Surrogate-model predictions

RhSi(100) (P2<sub>1</sub>3)/CdO(100) (Fm-3m) by ML-r²SCAN+rVV10 (remark: this method failed a lab check: work of separation) => work of separation 2.13 J/m²
Fm-3m TaN(100) on P4/nmm ZrSiS(001) by ML-r²SCAN+rVV10 => work of separation 1.53 J/m²
Pm-3m SrHg(111) on P4/nmm PrOI(001) by ML-r²SCAN+rVV10 (remark: this method failed a lab check: work of separation) => work of separation 0.34 J/m²
TiW(100) (Fd-3m) [bcc (100)]/PtS<sub>2</sub>(0001) (P-3m1) by ML-r²SCAN+rVV10 (remark: this method failed a lab check: work of separation) => work of separation 3.74 J/m²
Hf<sub>3</sub>Si<sub>2</sub>(100) (P4/mbm)/Tm(0001) (P6<sub>3</sub>/mmc) by ML-r²SCAN+rVV10 => work of separation 3.04 J/m²
P63/mmc Hf(10-11) on I-42d CuPN2(110) by ML-r²SCAN+rVV10 (remark: this method failed a lab check: work of separation) => work of separation 4.81 J/m²
Ta<sub>2</sub>Si(112) (I4/mcm)/C(0001) (P6<sub>3</sub>/mmc) by ML-r²SCAN+rVV10 => work of separation 1.4 J/m²
NbN(10-12) (P-6m2)/In(101) (I4/mmm) by ML-r²SCAN+rVV10 => work of separation 2.58 J/m²
P6/mmm TiB2(10-12) on F-43m BAs(100) by ML-r²SCAN+rVV10 (remark: this method failed a lab check: work of separation) => work of separation 3.36 J/m²
Ni<sub>2</sub>Ge(001) (Pnma)/Co<sub>2</sub>Si(100) (Pnma) by ML-r²SCAN+rVV10 => work of separation 4.56 J/m²
TiC(100) (Fm-3m)/NbO(100) (Pm-3m) by ML-r²SCAN+rVV10 => work of separation 4.9 J/m²
cubic Ba3SnO(100) on top of rhombohedral LiCoO2(10-14) by ML-r²SCAN+rVV10 (remark: this method failed a lab check: work of separation) => work of separation 1.48 J/m²
CaMg<sub>2</sub>Bi<sub>2</sub>(0001) (P-3m1)/Bi<sub>2</sub>Te<sub>2</sub>S(0001) (R-3m) by ML-r²SCAN+rVV10 => work of separation 0.38 J/m²
KLaO<sub>2</sub>(0001) (R-3m)/CuGaS<sub>2</sub>(110) (I-42d) by ML-r²SCAN+rVV10 => work of separation 0.25 J/m²
C2/m Nb2Se(100) on Fm-3m Ac(110) by ML-r²SCAN+rVV10 => work of separation 1.62 J/m²
P-6m2 WN(10-10) on P63/mmc Hf2S(10-12) by ML-r²SCAN+rVV10 => work of separation 3.85 J/m²
C2/c BiO2(100) on Pnnm FeP2(010) by ML-r²SCAN+rVV10 => work of separation 3.1 J/m²
TiSb<sub>2</sub>(101) (I4/mcm)/Nb<sub>2</sub>AlC(0001) (P6<sub>3</sub>/mmc) by ML-r²SCAN+rVV10 => work of separation 3.55 J/m²
Cr(110) on Bi<sub>2</sub>O<sub>3</sub>(−101) (bismite structure) by ML-r²SCAN+rVV10 (remark: this method failed a lab check: a work of adhesion's change between two substrates) => work of separation 2.09 J/m²
Fm-3m AcH2(110) on Fm-3m Fe3Al(110) by ML-r²SCAN+rVV10 => work of separation 1.64 J/m²
Zn(0001) on MoO<sub>3</sub>(100) (molybdite structure) by ML-r²SCAN+rVV10 (remark: this method failed a lab check: a work of adhesion's change between two substrates) => work of separation 0.7 J/m²
Ir(111) (Fm-3m)/ScRh<sub>3</sub>(110) (Pm-3m) by ML-r²SCAN+rVV10 => work of separation 4.39 J/m²
Pm-3m Ti3AlC(100) on F-43m GaAs(100) by ML-r²SCAN+rVV10 (remark: this method failed a lab check: work of separation) => work of separation 3.01 J/m²
Ti<sub>3</sub>O(0001) (P-31c)/PtSn<sub>2</sub>(111) (Fm-3m) by ML-r²SCAN+rVV10 => work of separation 2.77 J/m²
Nb<sub>3</sub>B<sub>2</sub>(110) (P4/mbm)/BaAu<sub>2</sub>O<sub>4</sub>(112) (I4<sub>1</sub>/a) by ML-r²SCAN+rVV10 (remark: this method failed a lab check: work of separation) => work of separation 6.26 J/m²
P63/m Nb3Te4(10-10) on Pnma Ba3GeO(010) by ML-r²SCAN+rVV10 (remark: this method failed a lab check: work of separation) => work of separation 1.02 J/m²
TlAlF<sub>4</sub>(001) (P4/mmm)/HfO<sub>2</sub>(001) (P4<sub>2</sub>/nmc) by ML-r²SCAN+rVV10 => work of separation 0.39 J/m²
FePd(001) (P4/mmm)/Pd<sub>3</sub>Te<sub>2</sub>(010) (Cmcm) by ML-r²SCAN+rVV10 => work of separation 3.13 J/m²
PdTe(0001) (P6<sub>3</sub>/mmc)/CuGaTe<sub>2</sub>(110) (I-42d) by ML-r²SCAN+rVV10 (remark: this method failed a lab check: work of separation) => work of separation 0.95 J/m²
ZrGe(110) (Pnma)/TaB(001) (Cmcm) by ML-r²SCAN+rVV10 => work of separation 3.37 J/m²
R-3m Y2C(0001) on P-421c Pd4S(110) by ML-r²SCAN+rVV10 => work of separation 3.66 J/m²
Cs(100) (Im-3m)/Rh<sub>2</sub>S<sub>3</sub>(100) (Pbcn) by ML-r²SCAN+rVV10 (remark: this method failed a lab check: work of separation) => work of separation 1.42 J/m²